Values estimated by a neural network for real and hypothetical materials (not simulated directly):

When W2AuC (P4/nmm) is calculated with ML-HSE06 hybrid DFT, the predicted band gap is 0.0 eV. When Ga4GeS3 (I4/mmm) is calculated with ML-HSE06 hybrid DFT, the predicted band gap is 0.0 eV.